Approximate values from a learned model for known or invented materials (not first-principles results)

Crystal; Symmetry; Theory; Intensity reflection coefficient at 633 nm [%]
Sc4Si2BRh10C3; P4/mbm; ML-DFT (r2SCAN); 49.7
triclinic Ni13Pt2; No. 2; ML-DFT (r2SCAN); 69.8
tetragonal MgPdPt4Sn; No. 123; ML-DFT (r2SCAN); 63.1
rhombohedral La3Fe2Cu7; No. 166; ML-DFT (r2SCAN); 60.6